# Approximate values from a learned model for possibly hypothetical materials

AlHf3N2 (P63/mmc) by ML-r²SCAN, quasi-harmonic to first order → r2SCAN-calculated average linear thermal expansivity at room temperature 7 ppm/°C
CaLaPtZn (Amm2) by ML-r²SCAN → bulk modulus B0 55 GPa
solid solution of indium in ruthenium at a temperature of 750 K by ML-r²SCAN → ΔG_seg (bulk → GB) -0.7 eV
MgTe₂O₅(110)/K₃Sb(10-11) interface by ML-r²SCAN+rVV10 (remark: this method failed a lab check) → work of separation W_sep 1.1 J m⁻²
face-centered cubic gold, Rh as a dilute alloying solute by ML-r²SCAN → enthalpy of solution from the pure element 0.5 eV
amorphous Si₀.₄₃Y₀.₃₅B₀.₂₂O₁.₇₁₅ by ML-r²SCAN+rVV10 (remark: a learned potential made the glass) → mass density (ρ) 3.4 g/cm^3
CaTe(100)/BiAlO₃(11-20) heterojunction by ML-r²SCAN+rVV10 with HSE06 band edges → valence band offset Ev(film) − Ev(substrate) 2.5 eV
rhombohedral VZrN₂ (No. 166), (10-11) surface by ML-r²SCAN → electron work function 3.2 eV
trigonal Mg₃W₂H₁₈ (No. 147) by ML-r²SCAN → heat of formation -0.1 eV atom⁻¹
amorphous As₀.₀₇Sb₀.₄₆Te₀.₁₂S₀.₃₅ by an ML model of a learned potential → mass density (ρ) 4.9 g/cm^3
Zn4In3Ga4Ag2 (P-6m2), (20-25) surface by ML-r²SCAN → electron work function 4.1 eV
hexagonal Li₂MgCdTeSe₂ (No. 190) by ML-HSE → predicted band gap 2.2 eV
amorphous Al₀.₉P₀.₁O₁.₆ by ML-r²SCAN+rVV10 (remark: a learned potential made the glass) → mass density (ρ) 3.1 g/cm^3
Ba3Ce2O7 (I4/mmm), (001) surface by ML-r²SCAN → ionisation energy 3.9 eV
In0.4375Al0.3125Ga0.25As0.4375P0.5625/GaAs0.3125P0.6875 on GaAs(001) by ML-HSE06 with spin–orbit coupling (remark: this method failed a lab check) → valence band offset Ev(first layer) − Ev(second layer) -0.2 eV
triclinic EuSnMo₁₂S₁₆ (No. 1) by ML-GGA-PBEsol → heat of formation -0.8 eV atom⁻¹
tetragonal CaAg₆Sn (No. 123) by ML-r²SCAN+rVV10 → heat of formation -0.1 eV atom⁻¹
monoclinic La₄Zn₂Sn₅ (No. 10) by ML-r²SCAN → shear modulus μ 38 GPa
amorphous Ge₀.₁₂Sb₀.₂₅Te₀.₀₆Se₀.₅₇ by an ML model of a learned potential → mass density (ρ) 4.8 g/cm^3
monoclinic K₂ScNpS₄ (No. 10) by ML-r²SCAN+rVV10 → effective mass of electrons 0.6 m0
TmMg(111)/AgAlS₂(110) interface by ML-r²SCAN+rVV10 (remark: this method failed a lab check) → work of separation W_sep 2.5 J m⁻²
monoclinic ScAg₈Zn₂ (No. 12) by ML-r²SCAN → ħω_p 4.7 eV
orthorhombic Fe₅Ge (No. 65), (100) surface by ML-r²SCAN → electron work function 4.7 eV
SrMg2As2 (P-3m1), S on As's site by ML-HSE (remark: further charges may be stable) → donor level (+/0) above Ev 1.9 eV